Machine-learning estimates for materials that may not exist (not simulated directly)

Q: What does ML-r²SCAN with HSE06 band edges give for Ti on Ta's site in TaON in C2/m (in the growth that favours it most) (remark: further charges may be stable)?
A: The E_form (EF at midgap) is 1.60 eV.

Q: What does ML-r²SCAN with HSE06 band edges give for a Cl_O center in BaWO3(SeO3) in P2_1/c (under the most favorable growth conditions for the defect) (remark: further charges may be stable)?
A: The E_form (EF at midgap) is 1.37 eV.

Task: estimate the ML model of the study of a defect (r²SCAN, against HSE06's band edges, with one trapped carrier's self-interaction removed) result for a Si_P center in ZnAlPSe in R3m (remark: further charges may be stable).
Answer: defect formation energy at mid-gap under the most favorable growth conditions 1.04 eV

Task: estimate the ML-r²SCAN+rVV10 with HSE06 band edges result for a Va_Ba center in Ba4La7YZn4O20 in P-1 (under the most favorable growth conditions for the defect) (remark: further charges may be stable).
Answer: E_form (EF at midgap) -0.01 eV